Estimates for ideal, clean interfaces

Task: estimate the ML-estimated r2SCAN+rVV10 result for BaHBr(001) with a NbAu2(10-10) overlayer (remark: this method failed a lab check: work of separation).
Answer: interface separation energy 1 J/m²

Task: estimate the ML-estimated r2SCAN+rVV10 result for Sr4As2O(110) with an ErNiSb(110) overlayer.
Answer: interface separation energy 0.99 J/m²

Task: estimate the ML-estimated r2SCAN+rVV10 result for AlAs(110) with a Pt(100) overlayer (remark: this method failed a lab check: work of separation).
Answer: interface separation energy 3.44 J/m²

Task: estimate the ML-estimated r2SCAN+rVV10 result for SrSi6N8(110) with a Sn(110) overlayer (remark: this method failed a lab check: work of separation).
Answer: interface separation energy 1.6 J/m²

Task: estimate the ML-estimated r2SCAN+rVV10 result for F-43m AlAs(100) on I4/m Ba2CaWO6(110).
Answer: interface separation energy 1.9 J/m²

Task: estimate the ML-estimated r2SCAN+rVV10 result for Rh2P(111) with a PdHg(110) overlayer.
Answer: interface separation energy 2.22 J/m²

Task: estimate the ML-estimated r2SCAN+rVV10 result for F-43m AlAs(110) on Fm-3m CrN(100).
Answer: interface separation energy 1.03 J/m²

Q: What does ML-estimated r2SCAN+rVV10 give for PbS(110) with an AlB2-type YSi2(11-20) overlayer (remark: this method failed a lab check: work of separation)?
A: The interface separation energy is 0.71 J/m².

Task: estimate the ML-estimated r2SCAN+rVV10 result for rhombohedral GeTe(11-20) with a TaAs(101) overlayer (remark: this method failed a lab check: work of separation).
Answer: interface separation energy 1.42 J/m²

Q: What does ML-estimated r2SCAN+rVV10 give for KNO3(11-20) with a GaSe(0001) (P63/mmc) overlayer?
A: The interface separation energy is 0.19 J/m².

Q: What does ML-estimated r2SCAN+rVV10 give for CuGaS2(110) with an YGa2(0001) overlayer (remark: this method failed a lab check: work of separation)?
A: The interface separation energy is 2.31 J/m².

Task: estimate the ML-estimated r2SCAN+rVV10 result for rhombohedral MoS2(0001) with a Si2N2O(100) overlayer.
Answer: interface separation energy 0.32 J/m²